Estimates, from a fitted model

Table. ML-estimated α_L [ppm/K].
CrSO$_{4}$: 9.8
Ag$_{4}$O$_{3}$: 9.2
RbEu(WO$_{4}$)$_{2}$: 10.5
ZrN0.476O0.084 [Fm-3m]: 7.7
Pb$_{0.89}$Cd$_{0.11}$Te: 20.6
SnCl$_{4}$: 28.6
Ti$_{0.16}$Nb$_{0.84}$C: 7.6
KTi5SbN2O9: 9.9
Sr$_{0.47}$Ca$_{0.53}$CO$_{3}$: 18.7
TbSn6Pt6: 10.6
GdCuS$_{2}$BrO$_{6}$: 13.5
As$_{0.01}$P$_{0.99}$I$_{3}$: 33.0
Ti$_{3}$GaHfO: 9.7
Ga$_{0.58}$Mn$_{0.42}$: 18.8
Ru0.25Co0.75: 10.1
Hf2ZnC [P63/mmc]: 7.8
Mg0.2Cu0.8O: 10.8
CoBi$_{2}$S$_{4}$: 14.3
Pt$_{0.92}$Cu$_{0.08}$: 9.2
Sr$_{10}$Al$_{2}$IF$_{25}$: 20.0
LiClO$_{3}$: 44.1
Mg$_{3}$(FeO$_{3}$)$_{2}$: 9.1
Al$_{0.19}$Zr$_{0.81}$Ru: 7.8
CePb2N: 17.6
Cr$_{6}$O: 9.9
Br$_{2}$CoS$_{3}$As$_{2}$: 23.2
Tm$_{2}$Sc$_{3}$Tl$_{5}$Se$_{6}$S$_{22}$: 15.6
Sr$_{4}$GdB$_{3}$O$_{10}$: 9.5
Tm$_{2}$N$_{3}$: 9.4
GdCoGe$_{2}$O$_{7}$: 8.1
LaGa$_{2}$Pt$_{2}$C: 10.5
Ca4YSc3O10: 10.0